orthorhombic Ru2Ga9Ca15 [Fddd, #70] / ML-DFT (r2SCAN) / daylight transmittance of a 10 nm film: 32.8 %
orthorhombic B2AuGe3 [Pmmn, #59] / ML-DFT (r2SCAN) / daylight transmittance of a 10 nm film: 22.0 %
Ca2Co2Rh [Immm] / ML-DFT (r2SCAN) / daylight transmittance of a 10 nm film: 27.2 %
tetragonal GaMnB2 [I-4m2, #119] / ML-DFT (r2SCAN) / daylight transmittance of a 10 nm film: 22.1 %
orthorhombic IrMg5Si2 [Pbam, #55] / ML-DFT (r2SCAN) / daylight transmittance of a 10 nm film: 22.2 %
cubic Ta3Y3GeB20 [Pm-3m, #221] / ML-DFT (r2SCAN) / daylight transmittance of a 10 nm film: 41.1 %
hexagonal Ca4P3Te [P63/mmc, #194] / ML-DFT (r2SCAN) / daylight transmittance of a 10 nm film: 77.3 %
Sr5MgZn9Sn3Pt3 [R-3m] / ML-DFT (r2SCAN) / daylight transmittance of a 10 nm film: 26.4 %
Ca2Mg2Ga10Ni5Pd8 [I4/mmm] / ML-DFT (r2SCAN) / daylight transmittance of a 10 nm film: 31.4 %
tetragonal BiAu6Ag [P4/mmm, #123] / ML-DFT (r2SCAN) / daylight transmittance of a 10 nm film: 28.7 %
orthorhombic Pt6Mn5Sc [Cmmm, #65] / ML-DFT (r2SCAN) / daylight transmittance of a 10 nm film: 14.6 %
RhAs3 [Cmmm] / ML-r2SCAN+rVV10 / daylight transmittance of a 10 nm film: 20.9 %
hexagonal V3MnTa2Ge2 [P-6m2, #187] / ML-DFT (r2SCAN) / daylight transmittance of a 10 nm film: 16.9 %
tetragonal Al4Ir3Ti [P4/mmm, #123] / ML-DFT (r2SCAN) / daylight transmittance of a 10 nm film: 27.3 %
tetragonal ordered Ba2Sb0.5P0.5 [P4/mmm, #123] / ML-r2SCAN+rVV10 / daylight transmittance of a 10 nm film: 59.9 %
orthorhombic ordered Zr0.5Hf0.5Pd [Cmcm, #63] / ML-DFT (r2SCAN) / daylight transmittance of a 10 nm film: 28.3 %
cubic Ni19Zr4HfSb3 [F-43m, #216] / ML-DFT (r2SCAN) / daylight transmittance of a 10 nm film: 18.6 %
monoclinic Bi2GaTi15P6 [P2/m, #10] / ML-DFT (r2SCAN) / daylight transmittance of a 10 nm film: 24.9 %
monoclinic Rh3NiCo4Al16 [P2/m, #10] / ML-DFT (r2SCAN) / daylight transmittance of a 10 nm film: 28.0 %
tetragonal SrZnRh4Sc2 [P4/mmm, #123] / ML-DFT (r2SCAN) / daylight transmittance of a 10 nm film: 35.8 %
Sc4RhAu3 [P4/mmm] / ML-DFT (r2SCAN) / daylight transmittance of a 10 nm film: 58.7 %
orthorhombic Zn2La3 [Immm, #71] / ML-DFT (r2SCAN) / daylight transmittance of a 10 nm film: 22.1 %
orthorhombic Ag8Ga7In7Al3Ca3 [Pmc21, #26] / ML-DFT (r2SCAN) / daylight transmittance of a 10 nm film: 16.1 %
Ca2PdGa [P4/mmm] / ML-DFT (r2SCAN) / daylight transmittance of a 10 nm film: 49.5 %